Estimated by a model fitted to DFT

Task: estimate the ML-estimated HSE06 result for O on C's site next to interstitial Ni in 4H-SiC (space group P63mc).
Answer: association energy (positive if bound) for neutral pair from neutral constituents 1.32 eV

Task: estimate the ML-estimated HSE06 result for Be on Sn's site next to Ta on Sn's site in rutile SnO2 (space group P42/mnm) (remark: shallow levels aren't counted).
Answer: (0/+) CTL above the VBM 0.67 eV

Q: What does ML-HSE06 give for a C–Fe defect pair (C$_\text{i}$–Fe$_\text{La}$) in A-La$_2$O$_3$?
A: The association energy (positive if bound) for Fe$_\text{La}$ (q = +1) + C$_\text{i}$ (q = +4) ⇌ (Fe$_\text{La}$–C$_\text{i}$) (q = +5) is 0.53 eV.

Q: What does ML-predicted HSE06 give for a W–Br defect pair (W$_\text{Hf}$–Br$_\text{O}$) in m-HfO$_2$?
A: The association energy (positive if bound) for Br$_\text{O}$ (q = +1) + W$_\text{Hf}$ (q = +2) ⇌ (Br$_\text{O}$–W$_\text{Hf}$) (q = +3) is -0.22 eV.

Task: estimate the estimated HSE06 result for a Li–As defect pair (Li$_\text{Ga}$–As$_\text{O}$) in beta-Ga$_2$O$_3$ (space group C2/m) (remark: shallow levels aren't counted).
Answer: (−/+) CTL above the VBM 2.81 eV

Q: What does estimated HSE06 give for a W–In defect pair (W$_\text{Se}$–In$_\text{W}$) in 2H-WSe$_2$?
A: The association energy (positive if bound) for In$_\text{W}$ (q = -2) + W$_\text{Se}$ (q = 0) ⇌ (In$_\text{W}$–W$_\text{Se}$) (q = -2) is 0.08 eV.

Task: estimate the ML-predicted HSE06 result for a La–La defect pair (La$_\text{In}$–La$_\text{In}$) in InGaZnO$_4$ (space group P2/m) (ordered arrangement of the alloy atoms) (remark: shallow levels aren't counted).
Answer: (0/+) CTL above the VBM 0.24 eV

Q: What does ML-estimated HSE06 give for a N–Te defect pair (N$_\text{i}$–Te$_\text{Ge}$) in diamond-cubic Ge?
A: The association energy (positive if bound) for Fermi energy at the valence band edge is 0.28 eV.

Task: estimate the ML-HSE06 result for a H–Si defect pair (H$_\text{i}$–Si$_\text{O}$) in bixbyite In$_2$O$_3$ (space group Ia-3) (remark: shallow levels aren't counted).
Answer: (0/+) CTL above the VBM 2.07 eV

Q: What does ML-estimated HSE06 give for La on Ga's site next to Ti on Ga's site in wurtzite GaN (space group P63mc)?
A: The association energy (positive if bound) for Fermi energy at the valence band edge is 0.08 eV.

Task: estimate the ML-HSE06 result for a Ga–Al defect pair (Ga$_\text{La}$–Al$_\text{O}$) in rhombohedral LaAlO$_3$.
Answer: association energy (positive if bound) for Al$_\text{O}$ (q = -1) + Ga$_\text{La}$ (q = -2) ⇌ (Al$_\text{O}$–Ga$_\text{La}$) (q = -3) 1.69 eV

Q: What does ML-estimated HSE06 give for a Ti–Be defect pair (Ti$_\text{Ga}$–Be$_\text{Ga}$) in ZB GaAs (remark: shallow levels aren't counted)?
A: The (−/0) CTL above the VBM is 0.94 eV.

Task: estimate the ML-estimated HSE06 result for a K–C defect pair (K$_\text{i}$–C$_\text{Al}$) in alpha-Al$_2$O$_3$ (space group R-3c).
Answer: association energy (positive if bound) for C$_\text{Al}$ (q = -3) + K$_\text{i}$ (q = +1) ⇌ (C$_\text{Al}$–K$_\text{i}$) (q = -2) 2.5 eV

Q: What does ML-estimated HSE06 give for a vacancy–Y defect pair (V$_\text{As}$–Y$_\text{In}$) in CuAu-I ordered In$_{0.5}$Ga$_{0.5}$As (ordered arrangement of the alloy atoms)?
A: The association energy (positive if bound) for Y$_\text{In}$ (q = 0) + V$_\text{As}$ (q = +1) ⇌ (Y$_\text{In}$–V$_\text{As}$) (q = +1) is 0.24 eV.

Q: What does ML-estimated HSE06 give for a Na–H defect pair (Na$_\text{i}$–H$_\text{i}$) in Si-I?
A: The association energy (positive if bound) for neutral pair from neutral constituents is 1.5 eV.

Task: estimate the ML-estimated HSE06 result for a N–Ca defect pair (N$_\text{O}$–Ca$_\text{Ce}$) in ceria (CeO$_2$).
Answer: association energy (positive if bound) for neutral pair from neutral constituents 2.51 eV

Task: estimate the surrogate HSE06 result for Si on O's site next to interstitial Fe in alpha-quartz SiO2 (space group P3221) (remark: shallow levels aren't counted).
Answer: (0/+) CTL above the VBM 3.74 eV

Q: What does estimated r2SCAN give for Sb$_\text{i}$ migration in garnet Y$_3$Al$_5$O$_{12}$ (q=+5)?
A: The migration barrier is 2.09 eV.

Task: estimate the surrogate r2SCAN result for Cl$_\text{i}$ migration in rock-salt MgO (q=+1).
Answer: migration barrier 1.6 eV

Q: What does ML-HSE06 give for a K–vacancy defect pair (K$_\text{i}$–V$_\text{Se}$) in sphalerite ZnSe?
A: The association energy (positive if bound) for Fermi energy at mid-gap is 0.09 eV.

Task: estimate the ML-predicted HSE06 result for a Cu–Ta defect pair (Cu$_\text{i}$–Ta$_\text{B}$) in cubic BAs (space group F-43m) (remark: shallow levels aren't counted).
Answer: (0/+) CTL above the VBM 1.48 eV

Task: estimate the ML-predicted HSE06 result for a Ta–Fe defect pair (Ta$_\text{Hf}$–Fe$_\text{Hf}$) in ordered Hf$_{0.5}$Zr$_{0.5}$O$_2$ (space group Pc) (ordered arrangement of the alloy atoms).
Answer: association energy (positive if bound) for neutral pair from neutral constituents 3.81 eV

Q: What does ML-HSE06 give for a complex of a substitutional manganese impurity at the yttrium site and a substitutional niobium impurity at the yttrium site in cubic yttria (remark: shallow levels aren't counted)?
A: The (+/2+) CTL above the VBM is 2 eV.

Task: estimate the ML-predicted HSE06 result for a vacancy–vacancy defect pair (V$_\text{Zr}$–V$_\text{Zr}$) in monoclinic ZrO$_2$.
Answer: association energy (positive if bound) for V$_\text{Zr}$ (q = -4) + V$_\text{Zr}$ (q = -4) ⇌ (V$_\text{Zr}$–V$_\text{Zr}$) (q = -8) -1.56 eV

Q: What does surrogate HSE06 give for an O–Fe defect pair (O$_\text{Hf}$–Fe$_\text{Hf}$) in hafnon (HfSiO$_4$) (remark: shallow levels aren't counted)?
A: The (3−/2−) CTL above the VBM is 4.03 eV.

Q: What does surrogate HSE06 give for a S–O defect pair (S$_\text{F}$–O$_\text{F}$) in alpha-CaF$_2$?
A: The association energy (positive if bound) for O$_\text{F}$ (q = 0) + S$_\text{F}$ (q = +1) ⇌ (O$_\text{F}$–S$_\text{F}$) (q = +1) is 1.95 eV.

Task: estimate the ML-estimated HSE06 result for an Y–Be defect pair (Y$_\text{Ti}$–Be$_\text{Sr}$) in antiferrodistortive SrTiO$_3$.
Answer: association energy (positive if bound) for Be$_\text{Sr}$ (q = 0) + Y$_\text{Ti}$ (q = -1) ⇌ (Be$_\text{Sr}$–Y$_\text{Ti}$) (q = -1) 0.32 eV

Task: estimate the ML-r2SCAN result for P$_\text{i}$ migration in bulk 2H-WS$_2$ (q=+1).
Answer: migration barrier 1.17 eV

Q: What does ML-estimated r2SCAN give for Ti migration by the interstitial mechanism in AlN (space group P63mc) (wurtzite, charge +3)?
A: The migration barrier is 2.03 eV.

Q: What does ML-predicted HSE06 give for a F–W defect pair (F$_\text{i}$–W$_\text{Ga}$) in zinc-blende GaSb (space group F-43m) (remark: shallow levels aren't counted)?
A: The (−/0) CTL above the VBM is 0.75 eV.

Task: estimate the ML-predicted HSE06 result for a H–Fe defect pair (H$_\text{i}$–Fe$_\text{i}$) in 3C-GaP.
Answer: association energy (positive if bound) for neutral pair from neutral constituents 1.38 eV

Task: estimate the estimated HSE06 result for a Na–Cu defect pair (Na$_\text{i}$–Cu$_\text{i}$) in C (space group Fd-3m).
Answer: association energy (positive if bound) for neutral pair from neutral constituents 3.01 eV